Approximate values: calculated results with some random noise added.

Property: Eb for Al_{Zr}′ + Mg_{Zr}× -> (Al_{Zr}-Mg_{Zr})′ (positive if bound); system: the (Mg_{Zr}–Al_{Zr}) defect complex in monoclinic zirconium(IV) oxide (remark: the host may rearrange around Al_Zr–Mg_Zr(-1)); approximate r²SCAN value: about 0.5 eV.
The approximate PBE0 number for the Eb for Ta_{Hf}′′ + O_{i}′′ -> (Ta_{Hf}-O_{i})′′′′ (positive if bound) of the (O_{i}–Ta_{Hf}) defect complex in monoclinic ordered Hf0.5Zr0.5O2 (Pc, an ordered alloy) (remark: the host may rearrange around Ta_Hf–O_i(-4); some electrons of Ta_Hf–O_i(-4) may be the host's own) is about 0.30 eV.
What does approximate HSE give for the Em (3D) of N migration by the interstitial mechanism in GaP (F-43m, zinc-blende, charge 0, unpaired electrons: 1)? 1.4 eV.
This section concerns Ge on (001)-oriented Si0.25Ge0.75 with Se occupying Ge or Si lattice sites at the interface (1.59×10¹⁴ per cm²) (remark: the alloy is an ordered stand-in), whose E(solute in Ge) − E(solute in Si0.25Ge0.75) in approximate HSE is 0.00 eV.
